CaIrPt (Imma) by ML-r²SCAN -> density 13.2 g/cm³